{"formula": "triclinic Sr24Ta8O43", "sg": "P1", "xc": "ML-r2SCAN meta-GGA", "CBM effective mass [m0]": 1.28}
{"formula": "orthorhombic LiMn4O8", "sg": "P2_12_12_1", "xc": "ML-r2SCAN+U", "CBM effective mass [m0]": 4.2}
{"formula": "triclinic LiAg7Ga8O16", "sg": "P1", "xc": "ML-r2SCAN meta-GGA", "CBM effective mass [m0]": 0.34}
{"formula": "MgCdZn2S4", "sg": "I-42m", "xc": "ML-r2SCAN meta-GGA", "CBM effective mass [m0]": 0.220}
{"formula": "AgInGa4Te8", "sg": "P-42m", "xc": "ML-r2SCAN+rVV10", "CBM effective mass [m0]": 0.198}
{"formula": "monoclinic Cd3SeO6", "sg": "P2_1/c", "xc": "ML-r2SCAN meta-GGA", "CBM effective mass [m0]": 0.233}
{"formula": "orthorhombic Sr8O7(O2)", "sg": "Pmma", "xc": "ML-r2SCAN meta-GGA", "CBM effective mass [m0]": 0.79}
{"formula": "tetragonal Rb2RaTa2O7", "sg": "I4/mmm", "xc": "ML-r2SCAN meta-GGA", "CBM effective mass [m0]": 0.51}
{"formula": "triclinic Ca2AgV2O8·2H2O", "sg": "P-1", "xc": "ML-r2SCAN+U", "CBM effective mass [m0]": 14.1}
{"formula": "Ag3O2(GeO3)2", "sg": "P21/c", "xc": "ML-r2SCAN meta-GGA", "CBM effective mass [m0]": 3.5}
{"formula": "triclinic C17H14P4OS", "sg": "P-1", "xc": "ML-r2SCAN+rVV10", "CBM effective mass [m0]": 5.4}
{"formula": "trigonal TlSi3ClO7", "sg": "P3", "xc": "ML-r2SCAN meta-GGA", "CBM effective mass [m0]": 0.77}